# Neural-network predictions for materials that may not exist (not simulated directly)

Rb6MgGa2SiPtS10 (space group P-1, #2); ML-r2SCAN+rVV10; shear modulus 10 GPa
B22P3S4 (space group P-3m1, #164); ML-r²SCAN; shear modulus 53 GPa
Ni37HgGe9Se8 (space group C2); ML-r2SCAN+rVV10; shear modulus 48 GPa
U2Ga5 (space group P-3m1); ML-r²SCAN; shear modulus 54 GPa